| Compound | Theory | Remark | Schottky barrier Φn [eV] |
|---|---|---|---|
| Fm-3m NdSe(100) on F-43m ZnSe(110) | ML-r2SCAN+rVV10 with HSE06 band edges | this method failed a lab check; 4f levels left out | 0.48 |
| hexagonal Ti(0001) contact to cubic RuS2(100) | ML-r2SCAN+rVV10 with HSE06 band edges | this method failed a lab check | 0.11 |
| cubic NdTe(100) contact to cubic La2O3(110) | ML-r2SCAN+rVV10 with HSE06 band edges | this method failed a lab check; 4f levels left out | 0.77 |
| cubic LuMg(100) contact to orthorhombic Ca2Si(001) | ML-r2SCAN+rVV10 with HSE06 band edges | this method failed a lab check | 0.31 |